1. non-crystalline Al0.62Si0.31Y0.07O0.88N0.517: an ML model of a learned potential density 3.12 g/cm³
2. triclinic Ca4Cd3F28NiY4 (space group P-1): ML-DFT-HSE06 estimated band gap 6.23 eV
3. orthorhombic rhodium gallium silicide (RhGaSi) (space group Fdd2): ML-DFT-r2SCAN estimated band gap 0.00 eV
4. triclinic holmium vanadium rhodium oxide (Ho2VRhO7) (space group P-1): ML-DFT-r2SCAN hole mass 3.19 m_e
5. trigonal ClGe2Nd3O11W (space group P-3m1): ML-DFT-HSE06 (remark: 4f levels left out) estimated band gap 3.73 eV
6. Hf14Ti2ZnN16O (space group P3m1), Zn migration by the interstitial mechanism, path: the easiest: ML-r²SCAN on a learned potential's paths migration barrier 0.71 eV
7. rhombohedral lanthanum aluminum oxide (La3AlO6) (space group R-3): ML-DFT-r2SCAN electronic permittivity 4.07
8. hexagonal AgS7SiY3 (space group P6_3): ML-r²SCAN+D4 formation energy -1.75 eV per atom
9. InxGa1−xAs (x = 0.5)/zinc telluride interface, (110) orientation, at the in-plane lattice constant of ZnTe: ML-HSE06 + spin-orbit coupling (remark: this method failed a lab check) electron barrier from the first layer into the second 1.63 eV
10. monoclinic Ba3ScBi3 intermetallic (space group P2_1/c): ML-DFT-HSE06 estimated band gap 1.47 eV
11. rhombohedral SbSe3Si (space group R-3): ML-r²SCAN and r²SCAN+rVV10 electronic permittivity 11.1
12. amorphous SiO2/HfO2 interface modified by an oxide layer of 75 at.% Bi and 25 at.% Be on a cation basis: ML-DFT-r2SCAN (remark: a learned potential made the glass; this method failed a lab check; the HfO2 is largely crystalline) threshold shift -0.615 V
13. rhombohedral SbScSe3 (space group R3m): ML-r²SCAN+rVV10 bulk modulus 38.4 GPa
14. tetragonal BrOPr (space group P4/nmm): ML-r²SCAN+rVV10 bulk modulus 49.3 GPa
15. rhombohedral B4GdMn14W3 (space group R3): ML-DFT-r2SCAN plasma frequency 1.45 eV
16. Al9Co3MoPd3 (space group F-43m): ML-DFT-r2SCAN plasma frequency 2.69 eV